Mg3SnO5 (space group P6_3mc, hexagonal) | ML-HSE06 hybrid DFT | estimated Eg 3.29 eV